{"formula": "MgCdSn₂O₄", "sg": "I4̄2d, No. 122", "xc": "ML-DFT-r2SCAN", "total infrared absorption intensity [km/mol]": 5510}
{"formula": "Ca4GeIr2Pd3O16", "sg": "P-43m", "xc": "ML-DFT-r2SCAN", "total infrared absorption intensity [km/mol]": 20585}
{"formula": "La6CrO12", "sg": "R-3", "xc": "ML-DFT-r2SCAN", "total infrared absorption intensity [km/mol]": 24011}
{"formula": "NaAs₂", "sg": "P2₁/c, No. 14", "xc": "ML-DFT-r2SCAN", "total infrared absorption intensity [km/mol]": 245}